Learned estimates of DFT results for real and hypothetical materials (not calculations).

[ML-r2SCAN+rVV10] orthorhombic ThAuNaTe3 (Cmcm, #63), at 300 K: heat capacity weighted anharmonic linewidth percent of frequency = 5.74
[ML-r2SCAN] BaYb2Se4 (Pnma), neutral Se vacancy: change of the net moment by a vacancy = 0.110 μB